| crystal | theory | remark | result |
|---|---|---|---|
| non-crystalline aluminum silicon scandium yttrium oxynitride (Al<sub>0.47</sub>Si<sub>0.36</sub>Sc<sub>0.12</sub>Y<sub>0.05</sub>O<sub>1.16</sub>N<sub>0.347</sub>) | ML-r²SCAN | a learned potential made the glass | predicted gap with tail states 3.4 eV |
| amorphous Sb oxide | ML-r²SCAN | a learned potential made the glass | predicted gap with tail states 2.3 eV |
| non-crystalline Se<sub>0.82</sub>Ge<sub>0.1</sub>Si<sub>0.08</sub> | ML-HSE | a learned potential made the glass | predicted gap without tail states 2.4 eV |
| amorphous Si68Ta20Y12 oxide | ML-HSE | a learned potential made the glass | predicted gap with tail states 5.3 eV |
| amorphous Si85Mg11Al4 oxide | ML-r²SCAN | a learned potential made the glass | predicted gap with tail states 4.8 eV |
| non-crystalline S<sub>0.65</sub>Ge<sub>0.23</sub>Se<sub>0.12</sub> | ML-HSE | a learned potential made the glass | predicted gap without tail states 3.0 eV |
| non-crystalline S<sub>0.59</sub>Ge<sub>0.34</sub>Sb<sub>0.07</sub> | ML-HSE | a learned potential made the glass | predicted gap without tail states 2.5 eV |
| amorphous Al72Ta15Ga13 oxide | ML-HSE | a learned potential made the glass | predicted gap with tail states 5.1 eV |
| amorphous Sb6As10Ge7S61Se16 | ML-HSE | a learned potential made the glass | predicted gap without tail states 2.5 eV |
| non-crystalline Si<sub>0.69</sub>Ta<sub>0.26</sub>Ti<sub>0.05</sub>O<sub>x</sub> | ML-r²SCAN | a learned potential made the glass | predicted gap with tail states 4.0 eV |
| non-crystalline Se<sub>0.55</sub>As<sub>0.45</sub> | ML-r²SCAN+D3 | a learned potential made the glass | predicted gap without tail states 1.7 eV |
| amorphous Mg52Si27Ta21 oxynitride with 23% N | ML-r²SCAN | a learned potential made the glass | predicted gap with tail states 3.1 eV |
| non-crystalline S<sub>0.52</sub>Ge<sub>0.48</sub> | ML-HSE | a learned potential made the glass | predicted gap without tail states 2.2 eV |
| non-crystalline Ge<sub>0.64</sub>Y<sub>0.22</sub>Ti<sub>0.14</sub>O<sub>x</sub> | ML-HSE | a learned potential made the glass | predicted gap with tail states 4.7 eV |
| non-crystalline Se<sub>0.82</sub>Sb<sub>0.18</sub> | ML-r²SCAN+D3 | a learned potential made the glass | predicted gap without tail states 1.1 eV |
| amorphous As75Sc25 oxynitride with 35% N | ML-HSE | a learned potential made the glass | predicted gap with tail states 3.4 eV |